crystal, functional, remark, energy of formation from the elements [eV/atom]
amorphous Si52Sr24Al17Mg7 oxide, ML-r2SCAN+rVV10, a learned potential made the glass, -3.1
amorphous Al97Si3 oxide, ML-r2SCAN+rVV10, a learned potential made the glass, -3.2
amorphous 63.9HfO2–20.4La2O3–15.6Al2O3 (mol%), ML-r2SCAN+rVV10, a learned potential made the glass, -3.7
amorphous 47GeO2-38HfO2-15SiO2 (mol%), ML-r2SCAN+rVV10, a learned potential made the glass, -2.6
amorphous Fe29Co32B31Sc8 alloy, ML-r2SCAN, a learned potential made the glass, -0.1
a-Hf11Ga9Te80, ML-r2SCAN+rVV10, a learned potential made the glass, -0.2
amorphous Zn75As25 oxide, ML-r2SCAN+rVV10, a learned potential made the glass, -1.6
amorphous 87ZrO2-13SiO2 (mol%), ML-r2SCAN+rVV10, a learned potential made the glass, -3.6
amorphous 58TiO2–24PbO–18HfO2 (mol%), ML-r2SCAN+rVV10, a learned potential made the glass, -3.1
a-C71B18Cu11 (3.259 g/cc), ML-r2SCAN+rVV10, a learned potential made the glass, 0.6
amorphous 43Ta2O5–34Al2O3–23Bi2O3 (mol%), ML-r2SCAN+rVV10, a learned potential made the glass, -2.8
a-Ge38Sb23Te39, ML-r2SCAN+rVV10, a learned potential made the glass, 0.1